ML estimates for possibly hypothetical materials (not first-principles results):

| compound | space group | method | hole effective mass along c [mₑ] |
|---|---|---|---|
| ThNaPO | P4/nmm | ML-r2SCAN | 2.57 |
| AgCoS₂ | P3̄m1 | ML-r2SCAN | 1.02 |